ML estimates for real and hypothetical materials (not calculations):

When a (0001) slab of Zr$_{30}$In$_{5}$CAu$_{18}$ (space group R$\bar{3}$m) is calculated with ML-DFT (r2SCAN), the surface energy is 1.54 J/m².
We ran ML-r2SCAN+rVV10 with HSE06 band edges on P-3m1 Ag2F(01-11) on P-3m1 SnSe2(0001) (remark: this method failed a lab check) and found that its electron barrier is 0.03 eV.
We ran ML-HSE06+SOC on Al0.4375Ga0.5625As/CdS0.4375Se0.5625 on InAs(001) (remark: this method failed a lab check) and found that its hole barrier from the first layer into the second is 1.03 eV.
We ran ML-DFT (r2SCAN) on Sc$_{2}$Hf$_{4}$C$_{7}$ (scandium hafnium carbide) (space group I4/mmm) and found that its predicted band gap is 0.00 eV.
We ran ML-DFT (r2SCAN) on Sn$_{3}$Ta deposited on amorphous SiO$_{2}$ (remark: a learned potential made the glass; this method failed a lab check) and found that its effective work function is 4.29 eV.
When a (01$\bar{1}$2) slab of ordered Ga$_{0.5}$In$_{0.5}$P (space group R3m) (from the bulk band edges) is calculated with ML-DFT (r2SCAN), the ionization potential is 5.25 eV.
We ran ML-r2SCAN+rVV10 on the (021) surface of TaTe5 (space group Cmcm) and found that its work function is 4.38 eV.
When Na2OsF7 (space group P63mc) is calculated with ML-DFT (r2SCAN), the mean electron effective mass is 27.0 electron masses.
We ran ML-r2SCAN+rVV10 on melt-quenched amorphous 82ZnO·18SnO$_{2}$ (remark: a learned potential made the glass) and found that its Young's modulus is 101 GPa.
When Li-doped W at 400 K is calculated with ML-DFT (r2SCAN), the free energy of segregation to grain boundaries is -0.85 eV.
We ran ML-r2SCAN+rVV10 with HSE06 band edges on a PdBi$_{2}$ contact to 1L WSSe (S side down) (remark: this method failed a lab check) and found that its electron barrier is 0.26 eV.
When Si$_{3}$Te$_{4}$ (space group Fd$\bar{3}$m) is calculated with ML-r2SCAN+rVV10, the bulk modulus is 49.3 GPa.
When Bi$_{2}$MnSe$_{4}$ (bismuth manganese selenide) (space group Fd$\bar{3}$m) is calculated with ML-r2SCAN+rVV10, the mean electron effective mass is 0.32 electron masses.
We ran ML-DFT (r2SCAN) on melt-quenched amorphous 83.1HfO$_{2}$-14.4ZrO$_{2}$-2.6Y$_{2}$O$_{3}$ (mol%) (remark: a learned potential made the glass) and found that its static dielectric constant is 20.0.
We ran ML-DFT (r2SCAN) on Rb$_{2}$Tl$_{2}$RuO$_{4}$ (rubidium thallium ruthenium oxide) (space group I4/m) and found that its mean electron effective mass is 4.8 electron masses.
We ran ML-r2SCAN+rVV10 on melt-quenched amorphous 34.8Al$_{2}$O$_{3}$-55.1ZnO-10.1In$_{2}$O$_{3}$ (mol%) (remark: a learned potential made the glass) and found that its formation energy is -2.44 eV/atom.
When hydrogen in an interstitial position in Tl$_{2}$HfSe$_{3}$ (thallium hafnium selenide) (space group P2$_{1}$/m) (in the growth regime where the defect forms most readily) is calculated with ML-r2SCAN+rVV10 with HSE06 band edges (remark: further charges may be stable), the formation energy with Fermi level in mid gap is 1.47 eV.
We ran ML-HSE06 with spin-orbit coupling where it matters, over all directions on Zn$_{2}$Ta$_{2}$O$_{7}$ (zinc tantalum oxide) (space group Fd$\bar{3}$m) and found that its mean electron effective mass is 0.51 electron masses.
When Ag$_{5}$Ba$_{5}$As$_{2}$P$_{3}$ (space group Cc) is calculated with ML-r2SCANh (remark: without LO-TO splitting), the highest zone-center phonon frequency is 266 cm⁻¹.
When a (110) slab of Ga$_{2}$SiSe (space group I$\bar{4}$2d) is calculated with ML-r2SCAN+rVV10, the ionization potential is 5.23 eV.
When MgAg$_{8}$Al$_{2}$ intermetallic (space group C2/m) is calculated with ML-DFT (r2SCAN), the plasma frequency is 6.97 eV.
We ran ML-DFT (r2SCAN) on ZnTa deposited on amorphous Al$_{2}$O$_{3}$ (remark: a learned potential made the glass; this method failed a lab check) and found that its effective work function is 3.90 eV.
We ran ML-DFT (r2SCAN) on a (10$\bar{1}$0) slab of Mn$_{4}$Ti$_{15}$ZrSm$_{2}$Ba$_{2}$O$_{43}$ (space group R3) and found that its surface energy is 1.16 J/m².
When BeSiN$_{2}$ (space group R$\bar{3}$m) is calculated with ML-DFT (r2SCAN), the formation energy is -0.93 eV per atom.